# Estimates from a network trained on simulations for possibly hypothetical materials (not first-principles results)

compound  symmetry  case  theory  remark  VBM depth below vacuum [eV]
La(OH)3  P63/m  (10-10) surface  ML-DFT (r2SCAN)  -  5.86
SiAs$_{4}$S$_{8}$(001) surface  P$\bar{4}$, No. 81  -  ML-r²SCAN+rVV10  -  5.92
CaGe4O9  P321  (30-32) surface  ML-DFT (r2SCAN)  -  7.08
MgZrBr$_{6}$(01$\bar{1}$2) surface  R$\bar{3}$, No. 148  -  ML-r²SCAN+rVV10  -  7.49
GaTeSCl2  P1  (001) surface  ML-r²SCAN+rVV10  -  6.48
Cs$_{2}$Ba$_{3}$HfSi$_{3}$O$_{13}$(100) surface  Pm, No. 6  -  ML-DFT (r2SCAN)  -  4.41
RbKPdTeO5  P21/m  (10-1) surface  ML-DFT (r2SCAN)  -  3.64
SrCdSn$_{2}$O$_{6}$(010) surface  Pmmn, No. 59  -  ML-DFT (r2SCAN)  -  5.51
LaBiOSe$_{2}$(110) surface  P4/nmm, No. 129  -  ML-DFT (r2SCAN)  -  4.85
Tb3GaO6  Cmc21  (110) surface  ML-DFT (r2SCAN)  4f levels left out  5.52
SrCoTi$_{2}$O$_{6}$(101) surface  Pmn2$_{1}$, No. 31  -  ML-DFT (r2SCAN)  -  4.84
Cs$_{4}$Y$_{3}$HoSe$_{4}$S$_{4}$(001) surface  P2$_{1}$/c, No. 14  -  ML-r²SCAN+rVV10  4f levels left out  1.84
MnCdI4  C2/m  (100) surface  ML-r²SCAN+rVV10  -  6.22
wurtz-stannite AgCd$_{2}$GaS$_{4}$(120) surface  -  -  ML-DFT (r2SCAN)  -  6.03
Ra$_{2}$Ca$_{2}$P$_{2}$O(105) surface  I4/mmm, No. 139  -  ML-r²SCAN+rVV10  -  2.54
pekovite (SrSi$_{2}$B$_{2}$O$_{8}$)  -  (100)-oriented surface  ML-DFT (r2SCAN)  -  7.08
Mg2IrH5  P4/nmm  (101) surface  ML-DFT (r2SCAN)  -  3.67
BaGa$_{2}$O$_{4}$(110) surface  Pna2$_{1}$, No. 33  -  ML-DFT (r2SCAN)  -  5.11
K$_{2}$SrNb$_{6}$Cl$_{18}$(02$\bar{2}$1) surface  R$\bar{3}$, No. 148  -  ML-DFT (r2SCAN)  -  5.08
Li$_{4}$Sn$_{3}$Se$_{8}$(201) surface  C2/m, No. 12  -  ML-DFT (r2SCAN)  -  5.72
LiNa$_{5}$H$_{8}$(001) surface  P$\bar{4}$2m, No. 111  -  ML-r²SCAN+rVV10  -  4.65
Zn$_{2}$SeS(11$\bar{2}$0) surface  R3m, No. 160  -  ML-r²SCAN+rVV10  -  6.10
C$_{11}$H$_{10}$N$_{4}$O$_{3}$(101) surface  P$\bar{1}$, No. 2  -  ML-r²SCAN+rVV10  -  5.81
C$_{8}$H$_{12}$N$_{2}$O$_{3}$(010) surface  P$\bar{1}$, No. 2  -  ML-r²SCAN+rVV10  -  5.48